Source of all values: a machine-learned model estimating the named method's output, not calculations or measurements. Some random noise has been added.

For B-ended Mo2B(001) (CuAl2 structure) covered first with an amount of S equivalent to 0.89 ML and then with W(110) (remark: this method has passed no lab check, and failed one on pairs that react), the relaxed work of separation (impurity left on the energetically preferred surface) at the ML-estimated r2SCAN+rVV10 level of theory is 2.0 J/m2.
Method: ML-estimated HSE06; property: neutral complex binding energy; structure: polar orthorhombic HfO2 containing one Sc atom in an interstitial position and the N interstitial as nearest neighbours; value: 4.6 eV.
The defect-pair binding energy for the nearest-neighbour pair of P at a site normally held by Si and an extra C atom between lattice sites in SiGe, ordered as zinc blende (the real alloy is random) (remark: all defects neutral), according to ML-estimated HSE06, is 1.0 eV.
If you need the work of separation after relaxation for the Cu(111)/Ru-ended caesium chloride-type RuSi(111) boundary decorated with a sheet density of 9.8e14 H atoms per cm² (remark: not checked against measurements), ML-estimated r2SCAN gives about 2.1 J/m2.
According to ML-estimated r2SCAN, the energy of segregation (dopant at the optimal interface site minus dopant in the semiconductor) for the Hf interstitial at an interface site in the Yb/Si(111) stack (remark: an idealized interface) equals -1.9 eV.
The ML-estimated r2SCAN number for the best-site segregation energy of an interface between Ti3Rh5 (relaxed from COD 1523696) and Si(111) containing one P atom in place of a host Si atom (remark: an idealized interface) is about -1.11 eV.
In ML-estimated r2SCAN, the solute segregation energy (energy with the dopant at its preferred interface site less that with it in the semiconductor) associated with the Ru/Si(110) interface with an extra Pd atom between lattice sites (remark: an idealized interface) is -1.92 eV.
Applied to the Sb(0001)/NiGe(011) (MnP structure) junction incorporating 0.78 ML of C (remark: this method has passed no lab check, and failed one on pairs that react), ML-estimated r2SCAN+rVV10 gives the relaxed adhesion energy (work per area to split the interface, minimized over which surface keeps the impurity) as 0.4 J/m2.
The ML-estimated r2SCAN data give the interface segregation energy (referenced to the dopant inside the semiconductor, negative if the best interface site attracts it) for P at a site normally held by Ge placed at the Nb3Ga-on-Ge(110) interface (remark: an idealized interface) as about -1.8 eV.
Turning to an interstitial C atom at the buried interface of amorphous HfO2-covered Si(001) (remark: an idealized interface; a learned potential made the glass), the ML-estimated r2SCAN interface segregation energy amounts to about 0.3 eV.
Question: For the AgMg(110)/ZrO2(111) (baddeleyite structure) boundary decorated with F impurities at 1.2e15 cm⁻² (remark: this method failed a lab check: a work of adhesion's change between two substrates), what is the work of separation after relaxation in ML-estimated r2SCAN+rVV10? Answer: 1.5 J/m².
With ML-estimated HSE06, the binding energy for S at an interstitial site as a nearest neighbour of the P_As substitutional defect in AlAs (F-43m) (remark: all defects neutral) is about 0.6 eV.
Our ML-estimated r2SCAN+rVV10 estimate of the relaxed separation energy per unit area for the TiN(001)/PtSi(011) (MnP structure) interface after the addition of 6.0e14 atoms/cm² of H (remark: this method has passed no lab check, and failed one on pairs that react) is about 0.5 J/m2.
